Estimates for ideal, clean interfaces

Within ML-predicted r2SCAN+rVV10, orthorhombic Ir3Si4(100) deposited on orthorhombic IrGe(011) is found to have an ideal work of separation of 3.76 J m⁻². cubic YMg(100) deposited on triclinic HfZrO4(001) [baddeleyite (001)] was studied in ML-predicted r2SCAN+rVV10 (remark: this method failed a lab check: work of separation), where its ideal work of separation equals 3.11 J m⁻². Within ML-predicted r2SCAN+rVV10, CrB-type NiB(111) deposited on cubic SrTl(110) is found to have an ideal work of separation of 1.92 J m⁻². R-3c LaCuO3(01-12) on Pm-3m CsPbBr3(100) was studied in ML-predicted r2SCAN+rVV10 (remark: this method failed a lab check: work of separation), where its ideal work of separation equals 0.81 J m⁻². cubic LaMg(100) deposited on cubic ZrRh3(111) was studied in ML-predicted r2SCAN+rVV10, where its ideal work of separation equals 3.27 J m⁻². P4/nmm ThOS(001) on I-42d AgInTe2(001) was studied in ML-predicted r2SCAN+rVV10, where its ideal work of separation equals 0.45 J m⁻². Within ML-predicted r2SCAN+rVV10, the Nb(110)/CoO-terminated delafossite-type PtCoO2(01−11) interface (remark: this method has passed no lab check, and failed one on pairs that react) is found to have an ideal work of separation of 4.03 J m⁻². cubic Ge(111) deposited on rhombohedral KNdTe2(0001) was studied in ML-predicted r2SCAN+rVV10, where its ideal work of separation equals 0.37 J m⁻². the Ca(111)/Ga2O3(100) (β-gallia type) interface was studied in ML-predicted r2SCAN+rVV10 (remark: this method failed a lab check: a work of adhesion's change between two substrates), where its ideal work of separation equals 1.31 J m⁻². Within ML-predicted r2SCAN+rVV10, antifluorite K2S(110) deposited on cubic Li2Se(110) is found to have an ideal work of separation of 0.56 J m⁻². D0a Cu3Al(001) deposited on body-centered cubic Ta(100) was studied in ML-predicted r2SCAN+rVV10, where its ideal work of separation equals 3.6 J m⁻². Within ML-predicted r2SCAN+rVV10, Pa-3 PdSb2(110) on Pnnm RuSb2(010) (remark: this method failed a lab check: work of separation) is found to have an ideal work of separation of 1.57 J m⁻².